Output of a DFT surrogate:

Compound; Space group; Method; Poisson ratio
cubic Ti2CuSb; Fm-3m, #225; ML-DFT (r2SCAN); 0.316
orthorhombic Sr2PtAgP; Pmmm, #47; ML-DFT (r2SCAN); 0.301
tetragonal FeRu2; I4/mmm, #139; ML-DFT (r2SCAN); 0.269
monoclinic Sc11SnAs3Se7; C2/m, #12; ML-DFT (r2SCAN); 0.242